Surrogate-model predictions

Immm V3B4(110) on I4/mmm Pt2Si(101); estimated r2SCAN+rVV10; separation work: 3.1 J m-2
film of P3̄m1 Ta₂C(0001) on R3̄ BaSnF₆(101̄0); estimated r2SCAN+rVV10 (remark: this method failed a lab check: work of separation); separation work: 1.7 J m-2
Cd(0001) on W-ended W2B(001) (CuAl2 structure); estimated r2SCAN+rVV10 (remark: this method has passed no lab check, and failed one on pairs that react); ideal work of separation (W_sep): 2.6 J m-2
film of P3̄m1 SrMg₂Bi₂(101̄1) on R3̄c CaCO₃(0001); estimated r2SCAN+rVV10; separation work: 0.7 J m-2